Properties predicted by machine learning (not calculations).

ML-r2SCAN meta-GGA predicts that CaZr5N4 (C2/m, No. 12) has an elastic stiffness constant C12 of 88 GPa.

ML-r2SCAN meta-GGA gives Cr2ZnAs (P21/m, No. 11) an elastic stiffness constant C12 of 47 GPa.

ML-r2SCAN meta-GGA predicts that Y2Pt6SiP (R-3m, No. 166) has an elastic stiffness constant C12 of 141 GPa.

ML-r2SCAN meta-GGA predicts that Ca4Cr9C4 (C2/m, No. 12) has an elastic stiffness constant C12 of 36 GPa.

ML-r2SCAN+rVV10 gives Hg2Cd2MgSe5 (I-4m2, No. 119) an elastic stiffness constant C12 of 35 GPa.

ML-r2SCAN meta-GGA gives ZrTi3As2 (I4mm, No. 107) an elastic stiffness constant C12 of 133 GPa.

ML-r2SCAN meta-GGA gives LaSc6TaOs2Pd14 (Cmcm, No. 63) an elastic stiffness constant C12 of 117 GPa.

ML-r2SCAN+rVV10 gives SnAs6PbAu2Se14 (P3, No. 143) an elastic stiffness constant C12 of 18 GPa.

ML-r2SCAN meta-GGA gives LaMn2Ag2P4Pb (I4/mmm, No. 139) an elastic stiffness constant C12 of 46 GPa.

ML-r2SCAN+rVV10 predicts that CaAuTe (P63/mmc) has an elastic stiffness constant C12 of 67 GPa.

ML-r2SCAN meta-GGA gives Ba2PtAu3 (Pmm2, No. 25) an elastic stiffness constant C12 of 48 GPa.

ML-r2SCAN meta-GGA predicts that CaLaMgAg (P4mm) has an elastic stiffness constant C12 of 28 GPa.